Estimates for ideal, clean interfaces

When trigonal PtSe2(0001) on top of tetragonal ScVO4(101) is calculated with ML-estimated r2SCAN+rVV10 (remark: this method failed a lab check: work of separation), the work of separation is 0.39 J/m². When orthorhombic PtSi(100) on top of cubic TmTl(111) is calculated with ML-estimated r2SCAN+rVV10, the work of separation is 2.92 J/m². We ran ML-estimated r2SCAN+rVV10 on trigonal Ag2F(01-11) on top of orthorhombic CoGe2(110) and found that its work of separation is 1.53 J/m². We ran ML-estimated r2SCAN+rVV10 on cubic PdCu3(100) on top of monoclinic Bi2Ti4O11(100) (remark: this method failed a lab check: work of separation) and found that its work of separation is 0.69 J/m². We ran ML-estimated r2SCAN+rVV10 on P41212 TeO2(100) on Fm-3m Li2Te(111) and found that its work of separation is 1.12 J/m². When orthorhombic Ba2ZnAs2(010) on top of tetragonal BAsO4(100) is calculated with ML-estimated r2SCAN+rVV10, the work of separation is 0.71 J/m². When orthorhombic TaB(111) on top of tetragonal Hf3Si2(110) is calculated with ML-estimated r2SCAN+rVV10, the work of separation is 4.53 J/m². We ran ML-estimated r2SCAN+rVV10 on trigonal CaMg2N2(0001) on top of tetragonal MgSiAs2(100) and found that its work of separation is 1.53 J/m². We ran ML-estimated r2SCAN+rVV10 on hexagonal Zn(0001) on top of rhombohedral Ba2PCl(10-14) (remark: this method failed a lab check: work of separation) and found that its work of separation is 0.94 J/m². We ran ML-estimated r2SCAN+rVV10 on cubic Ti2C(110) on top of cubic Fe3O4(110) and found that its work of separation is 6.55 J/m². When P63/mmc CuS(0001) on R-3m RbSmSe2(0001) is calculated with ML-estimated r2SCAN+rVV10 (remark: this method failed a lab check: work of separation), the work of separation is 0.42 J/m². When orthorhombic PtGe(011) on top of W(110) (Im-3m) is calculated with ML-estimated r2SCAN+rVV10, the work of separation is 3.51 J/m². When R-3m Y2C(0001) on P63/mmc Mg(10-10) is calculated with ML-estimated r2SCAN+rVV10, the work of separation is 1.76 J/m². When Fm-3m ScSb(100) on Pm-3m CsBr(110) is calculated with ML-estimated r2SCAN+rVV10 (remark: this method failed a lab check: work of separation), the work of separation is 0.37 J/m². When tetragonal Cu2ZnSiTe4(001) on top of tetragonal NdOBr(001) is calculated with ML-estimated r2SCAN+rVV10, the work of separation is 0.35 J/m². We ran ML-estimated r2SCAN+rVV10 on cubic ScAs(100) on top of cubic Fe4N(111) and found that its work of separation is 2.61 J/m². We ran ML-estimated r2SCAN+rVV10 on cubic PrHg(110) on top of tetragonal Nb3Si2(100) and found that its work of separation is 2.54 J/m². When orthorhombic TiB(101) on top of hexagonal Ti(10-10) is calculated with ML-estimated r2SCAN+rVV10, the work of separation is 5.34 J/m². We ran ML-estimated r2SCAN+rVV10 on cubic YAg(110) on top of cubic LaPd3(110) and found that its work of separation is 3.25 J/m². When tetragonal FeNi(100) on top of cubic Cu15Si4(110) is calculated with ML-estimated r2SCAN+rVV10, the work of separation is 3.74 J/m². We ran ML-estimated r2SCAN+rVV10 on hexagonal CdBr2(0001) on top of hexagonal MoSe2(0001) and found that its work of separation is 0.25 J/m². When cubic VRh3(100) on top of cubic SrTiO3(110) is calculated with ML-estimated r2SCAN+rVV10 (remark: this method failed a lab check: work of separation), the work of separation is 2.07 J/m². We ran ML-estimated r2SCAN+rVV10 on cubic PbTiO3(100) on top of rhombohedral La4Ti3O12(0001) and found that its work of separation is 1.4 J/m². We ran ML-estimated r2SCAN+rVV10 on hexagonal Be(10-11) on top of hexagonal YSi2(11-20) and found that its work of separation is 1.95 J/m². We ran ML-estimated r2SCAN+rVV10 on cubic Co2MnSi(110) on top of tetragonal LaSF(001) (remark: this method failed a lab check: work of separation) and found that its work of separation is 1.3 J/m². When tetragonal MoSi2(101) on top of rhombohedral RbTmO2(0001) is calculated with ML-estimated r2SCAN+rVV10 (remark: this method failed a lab check: work of separation), the work of separation is 0.41 J/m². We ran ML-estimated r2SCAN+rVV10 on cubic Pt(110) on top of tetragonal Ca4As2O(101) (remark: this method failed a lab check: work of separation) and found that its work of separation is 2.73 J/m². We ran ML-estimated r2SCAN+rVV10 on tetragonal Cu2ZnGeS4(001) on top of tetragonal SnO2(110) and found that its work of separation is 0.63 J/m². We ran ML-estimated r2SCAN+rVV10 on hexagonal Ti(10-11) on top of tetragonal La2O2Te(101) (remark: this method failed a lab check: work of separation) and found that its work of separation is 1.42 J/m². We ran ML-estimated r2SCAN+rVV10 on tetragonal IrO2(101) on top of hexagonal ZrNi3(0001) and found that its work of separation is 3.9 J/m². When cubic VN(100) on top of tetragonal Mo3B2(201) is calculated with ML-estimated r2SCAN+rVV10, the work of separation is 2.67 J/m². We ran ML-estimated r2SCAN+rVV10 on P42/mnm MoO2(100) on Pnnm InS(010) (remark: this method failed a lab check: work of separation) and found that its work of separation is 0.22 J/m².